These calculated values have been blurred a little, so none is exact

With approximate HSE, we obtain for Si_Hf–C_O in ferroelectric orthorhombic HfO2 (remark: the host may rearrange around C_O(+4)) a complex binding energy for C_O[+4] + Si_Hf[0] → (C_O-Si_Hf)[+4] (isolated defects minus complex) of 2.79 eV.